BiTiWO₆ (No. 5) by ML-r2SCAN+U (remark: without LO-TO splitting) → highest-frequency Γ mode without LO–TO splitting 802 cm-1
VO₂ (No. 194) by ML-r2SCAN+rVV10 (remark: without LO-TO splitting) → highest-frequency Γ mode without LO–TO splitting 825 cm-1